Estimates, from a fitted model

For each compound: ML-estimated electron affinity EA [eV]; ML-estimated Debye temperature θ_D [K]; ML-estimated compression modulus [GPa]; ML-estimated formation enthalpy [eV atom⁻¹]
CsIn = 1.35 114 13 -0.27
SnH6NCF3 = 2.39 251 16 -0.97
Zn₀.₂Sn₁.₈N₂ = 4.29 387 110 0.01
Ne₀.₉₄Cr₀.₀₆ = 0.63 112 2.2 -1.30
Ba₃HgS₄ = 2.47 209 46 -1.87
Cs3K3GdCl9 = 1.40 169 17 -2.39
P3₁ SrCu₂GeO₄ = 3.37 349 90 -1.78
Na₃Nd₂As₃ = 2.37 270 45 -1.04